Properties predicted by machine learning for possibly hypothetical materials (not first-principles results):

[ML-r²SCAN+U] tetragonal TlFeMnO4 in P4_122, tetragonal: mh* (ab plane) = 3.2 m_0